Surrogate-model predictions

With ML-predicted r2SCAN+rVV10, we obtain for R-3m As(0001) on Cmcm YGe(010) a work of separation of 1.25 J/m².